Estimates for ideal, clean interfaces

Within ML-r²SCAN+rVV10, the cubic V₃Si(111)/CrB-type TaB(010) interface is found to have a work of separation W_sep of 5.8 J/m².
Within ML-r²SCAN+rVV10, a Ca(001) coating on N-ended tungsten carbide-type TaN(10−12) (remark: this method has passed no lab check, and failed one on pairs that react) is found to have a work of separation W_sep of 2.78 J/m².
the hexagonal VP(10-10)/β-Mn-type Mo₃Al₂C(100) interface was studied in ML-r²SCAN+rVV10, where its work of separation W_sep equals 3.41 J/m².
Within ML-r²SCAN+rVV10, the hexagonal CuAlO₂(10-10)/orthorhombic CaZrO₃(010) interface is found to have a work of separation W_sep of 1.06 J/m².
the cubic LuMg(100)/fcc Al(111) interface was studied in ML-r²SCAN+rVV10, where its work of separation W_sep equals 2.59 J/m².
Within ML-r²SCAN+rVV10, the orthorhombic CaCl₂(010)/monoclinic As₂Se₃(010) interface is found to have a work of separation W_sep of 0.27 J/m².
Within ML-r²SCAN+rVV10, the hexagonal Mg(10-11)/rhombohedral Ti₈C₅(01-12) interface is found to have a work of separation W_sep of 2.28 J/m².
Pb(001) on CdF2(110) (fluorite structure) was studied in ML-r²SCAN+rVV10 (remark: this method failed a lab check: a work of adhesion's change between two substrates), where its work of separation W_sep equals 0.65 J/m².